# Machine-learning estimates for materials that may not exist (not first-principles results)

| Formula | Space group | Functional | Result |
|---|---|---|---|
| Cr(ZnO4)2 | Pnma | ML-r2SCAN meta-GGA | cohesive energy 3.7 eV atom⁻¹ |
| Sc3Mn2Zn | P4/mmm | ML-r2SCAN meta-GGA | plasma frequency along the direction where it is lowest 2.8 eV |